Estimates, from a fitted model

Each compound, then its ML-estimated volume per atom V₀ [Å³ per atom]
Dy₂S₄Sr 24
Cs₂RhS₃ 32
Li2Al2B2O7 10.2
Ca₀.₇La₀.₃Ti₀.₆₇Fe₀.₃₃O₃ 11.7
Mg₂O₆PbTe 12.2
LaFeBN 13.4
GePtSe4 22
BrH₄HgIO₂Ru₆ 14.7
AgInO₄Zn₂ 13.2
FHLiO₄SnV 10.8
CrIr 13.2
BrN 28
Ni₂Sm₂Sn 21
BHInLiO₉P₂ 10.8
AgC₆FeLaN₆ 18.7
CsSn₀.₅₃W₁.₄₇O₆ 16.1
O₃PdPrRb 16.4
Li0.9K0.1BeN 9.4
Sr3Al2V6H6O18 10.8
Cu2Hg2H2S2O11 11.7
BLiRe 11.9
CsCuIS₃ 30
In₀.₂₅As₀.₇₅ 23
B₂Be₂CaHKO₆ 10.9
F₄HNaOTe 13.8
Gd₂IrNaO₆ 12.5
AuPt 15.8
NiGeF6 11.8
Pt₂₄Zr₅ 15.9
BaH₂CSeO₃F 13.5
AuCl6Sc 26
ErFe₃Mo₆Na₄O₂₆ 14.3